Estimates, from a fitted model

For each compound: ML-estimated bandgap [eV]; ML-estimated hardness [gigapascals]; ML-estimated energy of formation [eV/atom]; ML-estimated Debye temperature Θ_D [K]; ML-estimated modulus of elasticity [gigapascals]
Ga2 Na3 P4 Sb3 Zn6 | 0.68, 2.80, -0.38, 250, 51
Mn3 Rb2 Se4 | 2.35, 1.22, -1.10, 180, 29.8
Gd1 O8 Sb2 Yb1 | 3.89, 9.1, -2.68, 420, 175
Cd$_{0.76}$Mg$_{0.24}$Se | 2.26, 1.07, -0.89, 190, 42.0
Cu3 Mg1 P4 Ti1 | 0.91, 5.9, -0.51, 370, 121
LiTa3(TeO6)2 | 4.11, 6.4, -2.38, 340, 118
In2 S1 Se2 | 1.89, 1.72, -0.66, 180, 37.4
Cs2 I8 Ni1 Rb1 Sc1 | 1.70, 0.92, -1.35, 110, 16.8
Ba$_3$SiO$_{0.2}$S$_{0.8}$ | 0.68, 2.09, -1.21, 190, 41.2
Br4 Pb1 | 2.12, 0.420, -0.56, 100, 12.8
O4 S4 Sn1 Tb4 | 2.17, 5.3, -2.79, 330, 122
Cd$_{8.4}$Cu$_{3.6}$Ge$_{17}$B$_8$O$_{58}$ | 3.62, 8.0, -1.92, 440, 121
Mg$_{0.55}$Ni$_{0.45}$O | 3.95, 8.2, -2.25, 730, 264
Eu1 S4 V1 | 1.13, 2.34, -1.37, 240, 49.1
Sr$_{0.05}$Ba$_{1.95}$MgMoO$_6$ | 2.69, 12.0, -2.91, 470, 204
Er1 H1 Te1 | 1.84, 3.88, -1.21, 280, 120
LiSb3F10 | 5.20, 1.84, -2.50, 230, 33.1
LaCeIn$_{0.33}$SbS$_5$ | 1.45, 2.41, -1.67, 270, 68
Au1 S4 Tl1 | 1.65, 1.08, -0.12, 160, 29.8
Cu$_{1.35}$Ag$_{0.65}$ZnSnSe$_4$ | 0.99, 2.16, -0.46, 230, 59
Co1 S3 Tb1 | 0.68, 4.36, -1.40, 340, 118
Ba3 Sb2 | 0.81, 1.41, -1.19, 160, 37.8
NaLaSe4 | 1.68, 1.68, -1.35, 210, 44.6
Li$_{0.1}$Ag$_{0.9}$I$_7$Bi$_2$ | 1.60, 0.62, -0.40, 110, 18.4